ML estimates for materials that may not exist (not simulated directly).

[ML-r2SCAN meta-GGA] film of HfGa2 on β-Ga2O3(-201): interfacial energy = -0.87 J/m²
[ML-r2SCAN meta-GGA] film of Y2In on GaAs(110): interfacial energy = -1.63 J/m²
[ML-r2SCAN meta-GGA] Ti2Ga3 on 3C-SiC(001): interfacial energy = 2.02 J/m²
[ML-r2SCAN meta-GGA] film of Ni2In on ZnTe(001): interfacial energy = 0.42 J/m²
[ML-r2SCAN meta-GGA] ZrVSi on GaN(0001): interfacial energy = 0.49 J/m²
[ML-r2SCAN meta-GGA] film of CuS on AlP(001): interfacial energy = 0.37 J/m²
[ML-r2SCAN meta-GGA] film of HfAl3 on InP(001): interfacial energy = 0.71 J/m²
[ML-r2SCAN meta-GGA] K on ZnTe(001): interfacial energy = -2.10 J/m²
[ML-r2SCAN meta-GGA] film of YGa2 on InGaP2(110): interfacial energy = 0.20 J/m²
[ML-r2SCAN meta-GGA] film of Fe on InAlAs2(001): interfacial energy = 3.28 J/m²
[ML-r2SCAN meta-GGA] Ti2Cu3 on ZnO(0001): interfacial energy = -2.84 J/m²
[ML-r2SCAN meta-GGA] film of Ta3Sn on AlAs(001): interfacial energy = 0.99 J/m²
[ML-r2SCAN meta-GGA] film of PtAl2 on diamond(111): interfacial energy = 3.43 J/m²
[ML-r2SCAN meta-GGA] film of Ir2Si on InAlP2(001): interfacial energy = 0.73 J/m²
[ML-r2SCAN meta-GGA] film of MgCu2 on Si(111): interfacial energy = 0.56 J/m²
[ML-r2SCAN meta-GGA] film of NbIr3 on diamond(001): interfacial energy = 4.60 J/m²
[ML-r2SCAN meta-GGA] film of ZrZn on 6H-SiC(000-1): interfacial energy = 1.61 J/m²
[ML-r2SCAN meta-GGA] MoSi2 on AlN(000-1): interfacial energy = 2.83 J/m²
[ML-r2SCAN meta-GGA] film of NiSb on ZnO(10-10): interfacial energy = 1.22 J/m²
[ML-r2SCAN meta-GGA] Co2Si on Cd2SeTe(001): interfacial energy = 1.55 J/m²
[ML-r2SCAN meta-GGA] LaCu2 on 3C-SiC(001): interfacial energy = 1.31 J/m²
[ML-r2SCAN meta-GGA] film of Sc5Si3 on Si(111), with segregated Sc: interfacial energy = 0.27 J/m²
[ML-r2SCAN meta-GGA] film of NbRh on AlGaN2(10-10): interfacial energy = 1.09 J/m²
[ML-r2SCAN meta-GGA] film of Y2Au on ZnTe(001): interfacial energy = -0.91 J/m²
[ML-r2SCAN meta-GGA] film of PdPb2 on ZnSe(001): interfacial energy = 0.50 J/m²
[ML-r2SCAN meta-GGA] film of HfNi2Si2 on H-terminated diamond(110): interfacial energy = 1.05 J/m²
[ML-r2SCAN meta-GGA] film of RhO2 on ZnO(10-10): interfacial energy = 1.48 J/m²
[ML-r2SCAN meta-GGA] NiAs on 6H-SiC(0001): interfacial energy = 1.51 J/m²
[ML-r2SCAN meta-GGA] Tm on c-BN(110): interfacial energy = 0.75 J/m²
[ML-r2SCAN meta-GGA] film of PtSi on 4H-SiC(0001): interfacial energy = 1.35 J/m²
[ML-r2SCAN meta-GGA] film of CuAl on AlN(0001): interfacial energy = 1.97 J/m²
[ML-r2SCAN meta-GGA] film of Cr on β-Ga2O3(-201): interfacial energy = 0.80 J/m²